Learned estimates of DFT results (not first-principles results).

Calculations on Cr$_5$Rh$_6$Sn (space group C2/m) with ML-r²SCAN yield a maximum plasma frequency of 2.9 eV.
With ML-r2SCAN shifted to the HSE06 gap, we obtain for TiTe2O8 (space group Cm) a 589 nm refractive index of 2.1.
Calculations on CaW$_2$Ga$_2$C (space group P4/mmm) with ML-r²SCAN yield a reflectivity (633 nm) of 51 %.
With ML-r²SCAN, we obtain for Ba6Ga8Co7Ge9 (space group R3m) a reflectivity (650 nm) of 48 %.
With ML-r²SCAN, we obtain for Sr$_2$Y$_4$Al$_{14}$Tc$_3$Ni (space group R$\bar{3}$m) a Young modulus of 154 GPa.
Calculations on ZnFe$_2$PdAu$_4$ (space group C2/m) with ML-r²SCAN yield a real part ε$_1$ of the complex permittivity for 633 nm light of -8.
Calculations on Ca$_6$In$_5$Ga (space group Cmmm) with ML-r²SCAN yield an unscreened plasma energy of the conduction electrons of 6.0 eV.
Calculations on LaLuO$_3$ (lanthanum lutetium oxide) (space group P6$_3$cm) with ML-r²SCAN yield a maximum shear piezoelectric coefficient d of 1.8 pC/N.
With ML-r²SCAN, we obtain for Sc$_2$IrSn$_4$ (space group C2/m) a v$_l$ of 4.0 km s⁻¹.
Calculations on the point defect $\mathrm{O_{P}}$ in ZnP$_2$ (zinc diphosphide) (space group P4$_3$2$_1$2) with ML-r2SCAN with HSE06 band edges (remark: further charges may be stable) yield a transition level ε(+/0) measured down from the CBM of 1.0 eV.
With ML-r2SCAN+U, we obtain for Ba2Li2FeO6 (space group C2/m) a ρ$_{0λ}$ along the best axis of 40 ×10⁻¹⁶ Ω m².
With ML-r²SCAN, we obtain for YZn$_3$Ga$_4$ (space group P4/mmm) a ρλ product along the least favorable axis of 35 ×10⁻¹⁶ Ω m².